Values estimated by a neural network for known or invented materials (not calculations)

[ML-DFT (r2SCAN)] Mn3Mo4Sb (I4/mmm): luminous transmittance T_lum for a 10 nm thin film = 15.1 %
[ML-DFT (r2SCAN)] BeCoAl (Imm2): luminous transmittance T_lum for a 10 nm thin film = 25.3 %